barium tin titanium oxide (BaSnTi₃O₉) [P-6c2] | ML-r2SCAN | intensity of the strongest IR band: 4591 km/mol
strontium calcium oxide (Sr₄Ca₂O) [I4mm] | ML-r²SCAN+rVV10 and r²SCAN | intensity of the strongest IR band: 706 km/mol
radium silver ruthenium fluoride (RaAg₂RuF₈) [P2/m] | ML-r2SCAN | intensity of the strongest IR band: 699 km/mol
AlSiSb [R3m] | ML-r2SCAN | intensity of the strongest IR band: 211 km/mol
sodium rubidium fluoride (Na₂RbF₄) [Cmce] | ML-r²SCAN and HSE06 | intensity of the strongest IR band: 237 km/mol
rubidium sodium platinum fluoride (RbNaPtF₅) [Cmce] | ML-r²SCAN and HSE06 | intensity of the strongest IR band: 368 km/mol
Pr2Te4O11 [C2/c] | ML-r2SCAN | intensity of the strongest IR band: 2164 km/mol
Mg₂BN₂H [Pnma] | ML-r2SCAN | intensity of the strongest IR band: 1219 km/mol
Sr₃SiO₅ [R3m] | ML-r2SCAN | intensity of the strongest IR band: 1153 km/mol
barium magnesium arsenide (BaMg₂As₂) [P-3m1] | ML-r²SCAN+rVV10 and r²SCAN | intensity of the strongest IR band: 850 km/mol
copper tungsten fluoride (CuWF₆) [P-1] | ML-PBEsol+U | intensity of the strongest IR band: 695 km/mol
gallium niobium oxide (GaNbO₄) [C2/m] | ML-r²SCAN+U and HSE06 | intensity of the strongest IR band: 1833 km/mol
CsPF₄ [P2₁] | ML-r2SCAN | intensity of the strongest IR band: 524 km/mol
Cs₂Mn₂AgB₃Se₈ [Ama2] | ML-r²SCAN+rVV10 and r²SCAN | intensity of the strongest IR band: 779 km/mol
Ba₆Sn₃TeS₁₁ [P2₁/c] | ML-r²SCAN+rVV10 and r²SCAN | intensity of the strongest IR band: 758 km/mol
lithium thallium oxide (LiTl₃O₂) [P-1] | ML-r2SCAN | intensity of the strongest IR band: 938 km/mol
Sr₃Sn₂P₂C₂O₈ [P-1] | ML-r2SCAN | intensity of the strongest IR band: 2683 km/mol
rubidium yttrium selenide (RbYSe₂) [R-3m] | ML-r²SCAN+rVV10 and r²SCAN | intensity of the strongest IR band: 694 km/mol
NaMo₂(AsO₄)₃ [C2] | ML-r²SCAN+U and HSE06 | intensity of the strongest IR band: 2716 km/mol
yttrium manganese hafnium selenide (Y₂MnHfSe₆) [P2₁/c] | ML-r²SCAN and HSE06 | intensity of the strongest IR band: 608 km/mol
C₂₀H₄₂S₂ [P-1] | ML-r2SCAN | intensity of the strongest IR band: 862 km/mol
K4Be3O5 [C2/c] | ML-r2SCAN | intensity of the strongest IR band: 1388 km/mol
Ra21CaS16O13 [P-31c] | ML-r²SCAN+rVV10 and r²SCAN | intensity of the strongest IR band: 3290 km/mol
Sc4C3 [I-43d] | ML-r2SCAN | intensity of the strongest IR band: 7809 km/mol